Values estimated by a neural network for possibly hypothetical materials (not first-principles results):

According to ML-hybrid DFT (HSE06), NaCaYCd2Au4F22 (space group P-1) has a predicted band gap of 4.45 eV. At the ML-hybrid DFT (HSE06) level, CsSnUI₆ (space group P3̄1c) shows a predicted band gap of 2.71 eV. According to ML-hybrid DFT (HSE06), USiAg4Se2 (space group Cm) has a predicted band gap of 0.00 eV. At the ML-hybrid DFT (HSE06) level, CaZrV2O8 (space group I-4m2) shows a predicted band gap of 3.96 eV. At the ML-hybrid DFT (HSE06) level, RhCu₄Au₃ (space group C2/m) shows a predicted band gap of 0.00 eV. According to ML-hybrid DFT (HSE06), CaGa₂O(BO₃)₂ (space group C2/m) has a predicted band gap of 5.78 eV. According to ML-hybrid DFT (HSE06), Ga₅(P₄O₁₃)(PO₄)₃ (space group P3) has a predicted band gap of 6.64 eV. According to ML-hybrid DFT (HSE06), Ra2Al2O5 (space group Cmce) has a predicted band gap of 4.79 eV. At the ML-hybrid DFT (HSE06) level, GaAlV₄O₈ (space group Pcca) shows a predicted band gap of 1.44 eV. At the ML-hybrid DFT (HSE06) level, NaBeSb (space group P63mc) shows a predicted band gap of 1.45 eV. According to ML-G0W0 with spin-orbit coupling, AlGa₂Te₂S (space group R3̄m) has a predicted band gap of 1.73 eV. At the ML-hybrid DFT (HSE06) level, GdTcPO (space group P4/nmm) shows a predicted band gap of 0.00 eV.